* SrTmCuS₃(1 1 2) (space group Cmcm): ML-r²SCAN (remark: 4f levels left out) ionization potential 4.34 eV
* InGa₇Ru₂ (space group I4/mmm): ML-r²SCAN estimated E_gap 0.00 eV
* NaCuGaF6 (space group P-31c): ML-r2SCAN and HSE06 ε(0) 5.59
* Hf₂Ti₃CuC₄Se₂(0001) (space group R3̄m): ML-r²SCAN surface formation energy 0.56 J m⁻²